Estimates, from a fitted model

Columns: ML-estimated linear thermal expansion coefficient [10⁻⁶/K]; ML-estimated rigidity modulus [gigapascals]; ML-estimated average atomic volume [Å³]
Sr0.98Ca0.02F2 | 20.0 34.9 16.20
CaCr0.75W0.25O4 | 10.8 30.5 13.77
Zr3Fe7AgO17 | 7.8 63 11.51
ZrGaF6 | 22.6 10.6 17.00
Mg2Cd2Co2Se7 | 7.9 17.2 24.6
Na0.99Fe0.55Ni0.45O2 | 11.0 57 10.60
Au0.74Co0.26 | 15.8 36.7 15.52
CoS3Tm | 12.3 44.6 17.94
Sc5FeS10H3 | 9.2 28.8 18.44
CuWO3 | 9.5 48.9 11.73
La2.91Pr0.09Ni2O6.95 | 13.1 61 12.55
La2B6Ru3 | 7.3 97 12.95
MnAl2H8 | 14.8 21.9 9.95
MgIr12B6 | 7.4 103 12.16
Mn0.47In2.53O4 | 8.5 57 13.10
LiFeGe3O8 | 7.8 52 11.20
Al0.6Mn0.4N | 6.3 94 10.62
Sc0.5Zr1.9F2.1 | 10.4 55 15.66
TaCo | 8.1 88 14.12
Al1.036Cr0.916Au0.0432Cu0.0028 | 13.3 71 13.94
CaTiSe3 | 18.6 24.8 23.3
Bi1.6Dy0.4Se3 | 14.0 20.9 28.0
Al2Mn3Ge3O12 | 6.3 85 10.37
Nb6AlSiN4 | 8.6 121 12.52
Li5Ca3Mn2FeO11 | 13.5 73 9.96
C13Ge2 | 2.7 321 7.28
Ti10AlSi2GeC4 | 9.3 115 13.40
CdC2I2Br2 | 25.0 5.8 30.1
antimony mononitride | 10.9 43.1 16.86
diholmium triselenide | 10.4 29.1 27.1
V4Cr5 | 8.7 76 12.70
PrB3.864Si0.336 | 7.1 128 11.32